| crystal | space group | case | functional | estimated energy gap at the surface [eV] |
|---|---|---|---|---|
| CuBe2GaSe4 | I-42m | (101) surface | ML-DFT (r2SCAN) | 1.81 |
| C15H12BrNO | P21 | (10-1) surface | ML-DFT (r2SCAN) | 2.84 |